A fitted model's guesses for real and hypothetical materials

ML-HSE06+SOC predicts that the Si0.0625Ge0.9375–Si0.21875Ge0.78125 heterointerface on a (001) Si0.5Ge0.5 substrate (remark: this method failed a lab check) has a hole barrier from the first layer into the second of 0.16 eV.